# Estimates from a network trained on simulations for known or invented materials (not first-principles results)

Q: What does ML-r2SCAN with HSE06 band edges give for a Mg2La/diamond (110) stack (remark: this method failed a lab check)?
A: The electron Schottky barrier is 4.18 eV.

Task: estimate the ML-r2SCAN with HSE06 band edges result for a Zr2Ga/F-terminated diamond (001) stack (remark: this method failed a lab check).
Answer: electron Schottky barrier 0.41 eV

Q: What does ML-r2SCAN with HSE06 band edges give for a ZrB12/GaAs (001) stack (remark: this method failed a lab check)?
A: The electron Schottky barrier is 0.45 eV.

Task: estimate the ML-r2SCAN with HSE06 band edges result for a Nb3In/ZnS (110) stack (remark: this method failed a lab check).
Answer: electron Schottky barrier 1.35 eV

Q: What does ML-r2SCAN with HSE06 band edges give for a PtGe/O-terminated diamond (111) stack (remark: this method failed a lab check)?
A: The electron Schottky barrier is 4.02 eV.

Task: estimate the ML-r2SCAN with HSE06 band edges result for Hf5Si3 on N-terminated diamond(001) (remark: this method failed a lab check).
Answer: electron Schottky barrier 3.41 eV

Q: What does ML-r2SCAN with HSE06 band edges give for ZrW2 on Ga2AsSb(001) (remark: this method failed a lab check)?
A: The electron Schottky barrier is 0.05 eV.

Task: estimate the ML-r2SCAN with HSE06 band edges result for an AuPb2/O-terminated diamond (001) stack (remark: this method failed a lab check).
Answer: electron Schottky barrier 2.87 eV